amorphous Ga28As25Se47; ML-r²SCAN+D3 (remark: a learned potential made the glass); estimated gap without tail states: 1.77 eV
Co4H3Cl4O4Na [P-1]; ML-r²SCAN and r²SCAN+rVV10; static permittivity: 6.9
monolayer MoSi2N4 on graphite; ML-r²SCAN+rVV10; unrelaxed work of separation: 0.35 J/m²
LiRuAlSi (lithium ruthenium aluminum silicide) [F-43m]; ML-r2SCAN; estimated band gap: 0.00 eV
LiMg2InTe4 (lithium magnesium indium telluride) [I-42m]; ML-r2SCAN; mean lattice thermal conductivity with one isotope of each element at 300 K by the Boltzmann equation in r2SCAN: 6.2 W/(m K)
LaScGa2 [R3m]; ML-r²SCAN+rVV10; shear modulus: 38.8 GPa
Ca4GeS5 [I4]; ML-HSE06; estimated band gap: 2.97 eV
P6/mmm VB2(10-11) on F-43m InSb(110); ML-r²SCAN+rVV10 with HSE06 band edges (remark: this method failed a lab check); electron barrier: -0.40 eV
BaPrCo2O6 [P4/mmm]; ML-HSE06 (remark: 4f levels left out); estimated band gap: 0.00 eV
cubic strontium titanate (110)/tetragonal lutetium phosphate (110) heterointerface; ML-r²SCAN+rVV10 with HSE06 band edges; valence offset (film less substrate): 0.87 eV
SiAs4Se8 [F-43m], P dopant on a Si site, at the defect's most favorable μ limit; ML-r²SCAN+rVV10 with HSE06 band edges (remark: further charges may be stable); formation energy with Fermi level in mid gap: 0.36 eV
Al2CdGeAs4(101) surface [I-4], from the bulk band edges; ML-HSE06; ionization energy: 5.20 eV
Sr4Sc8Te7CS3 [R-3m]; ML-r2SCAN; bulk modulus: 63 GPa
Y2Co(SO4)2(TeO3)2 [P-1]; ML-r²SCAN+U; bulk modulus: 47.8 GPa
Fe6SrIr [P-4m2]; ML-r2SCAN; estimated band gap: 0.00 eV
BaRh4Al3 intermetallic [P4/mmm]; ML-r2SCAN; plasma frequency: 3.95 eV
HfSn3O8 (hafnium tin oxide) [P2/c], (121)-oriented surface; ML-r2SCAN; surface energy: 1.46 J/m2
amorphous Si39Ta27Zr21Mg13 oxide; ML-r²SCAN+rVV10 (remark: a learned potential made the glass); Young's modulus: 87 GPa
Ba2Pd intermetallic [P4/mmm]; ML-r2SCAN; bulk modulus: 16.8 GPa
SrZn3Cd9 [P42/m]; ML-r2SCAN; plasma frequency: 4.94 eV
Ti3Al4B2 (titanium aluminum boride) [P2/m]; ML-r2SCAN; energy of formation: -0.58 eV/atom
Y4Nb2ZnFe8W3 [P3m1]; ML-r2SCAN; bulk modulus: 124 GPa
ScSn2/4H-SiC (000-1); ML-r²SCAN with HSE06 band edges (remark: this method failed a lab check); electron barrier: 1.46 eV
InAs0.9375Sb0.0625/In0.1875Ga0.8125P0.125Sb0.875 heterostructure, (001) orientation, at the in-plane lattice constant of GaSb; ML-HSE06+SOC (remark: this method failed a lab check); hole barrier from the first layer into the second: -0.45 eV
copper cadmium germanium sulfide [Pmn21], Bi dopant on a Ge site; ML-HSE06 (remark: further charges may be stable); transition level above valence band (+1/0): 0.68 eV
ZrRh2Ga4 intermetallic [I4/mmm], (101)-oriented surface; ML-RPBE; adsorption energy of S by RPBE: -1.48 eV
cubic titanium nitride (100)/trigonal gallium phosphate (0001) interface, lattice match 2; ML-r²SCAN+rVV10 (remark: this method failed a lab check); work of separation: 1.94 J/m²
cadmium sulfide [P63mc], F dopant on a S site; ML-HSE06 (remark: further charges may be stable); transition level above valence band (+1/0): 2.14 eV
molybdenum, dilute limit of S doping; ML-r2SCAN; heat of solution from its element: 1.24 eV
BiNaSI2(0001) surface [P3m1]; ML-r²SCAN+D4; surface energy: 0.07 J/m2
ZrVSi/4H-SiC (0001); ML-r2SCAN; interface energy: 1.83 J/m²
Ag4HfSe4 (silver hafnium selenide) [I-42m]; ML-HSE06; electronic permittivity: 6.12